Predictions of a model fitted to DFT (not calculations):

Pd5Ag (Cmmm) was studied in ML-r2SCAN meta-GGA, where its hydrostatic bulk modulus equals 169 GPa.
Zn2InTc2N3 (P63/mmc) was studied in ML-r2SCAN meta-GGA, where its hydrostatic bulk modulus equals 186 GPa.
Within ML-r2SCAN+rVV10, C4H12Si (Pnma) is found to have a hydrostatic bulk modulus of 9 GPa.
Within ML-r2SCAN meta-GGA, ZnSc2S4 thiospinel is found to have a hydrostatic bulk modulus of 84 GPa.